Estimates from a network trained on simulations for possibly hypothetical materials (not simulated directly)

Crystal	Symmetry	Theory	Elastic constant C11 [GPa]
Zn2Sr4Ge3Se15	Cm, No. 8	ML-r2SCAN+rVV10 and r2SCAN	58
Ru5Al16ZrHf3Ba15	Cmc2_1, No. 36	ML-r2SCAN	63